These calculated values have been blurred a little, so none is exact.

Note on In for Si in plane 2 (site 2, with 4 Si as neighbours) at a contact of amorphous Ti0.50Si0.50 on Si, wide sample 4: ΔSBH for electrons with approximate HSE06 + SOC is about 0.27 eV.
The energy of segregation to the interface from within GaAs obtained with approximate DFT (r2SCAN) for aluminum sitting on gallium or indium sites where the In<sub>0.5</sub>Ga<sub>0.5</sub>P layer meets the underlying GaAs(001) (incorporated dose: 1.56x10^14 at/cm2) is -0.1 eV.
Going by approximate hybrid DFT (HSE06), the (2+/3+) thermodynamic transition level above the valence band edge for P on a lattice site next to S on a lattice site (P<sub>C</sub>–S<sub>C</sub>) in diamond (carbon) (remark: P_C–S_C(+3) may not be converged) should be about 0.3 eV.
Approximate hybrid DFT (HSE06) puts the complex binding energy (neutral pair from neutral constituents, energy cost of separating the pair) for Ge on Ga's site next to In on Ga's site in wurtzite GaN (P63mc) at -0.4 eV.
Entry for Fe diffusing interstitially in diamond-cubic silicon (q = +1, unpaired electrons: 3) (remark: The lowest form's or the saddle's largest moves, in the smaller cell and then in HSE06, add up to over 0.8 Å, so HSE06's value is less sure): approximate DFT (r2SCAN) migration barrier in all three dimensions = 0.8 eV.
The approximate hybrid DFT (HSE06) functional places the E<sub>seg</sub> (from bulk Ge) for Si<sub>0.5</sub>Ge<sub>0.5</sub> on Ge(001) with a substitutional B impurity (Ge or Si site) at the interface (incorporated dose: 1.55x10^14 at/cm2) (remark: the alloy is an ordered stand-in) at about 0.05 eV.
Density functional theory with approximate HSE06 + SOC puts the valence band offset E<sub>v</sub>(In<sub>0.25</sub>Al<sub>0.75</sub>P) − E<sub>v</sub>(GaAs) for the junction between In<sub>x</sub>Al<sub>1−x</sub>P (x = 0.25) and GaAs (substrate: GaAs(001)) at about -0.9 eV.
The activation energy for diffusion (E<sub>a</sub>) obtained with approximate DFT (r2SCAN) for Vac<sub>Rh</sub>-mediated Sn<sub>Rh</sub> diffusion in fcc rhodium is 3.39 eV.
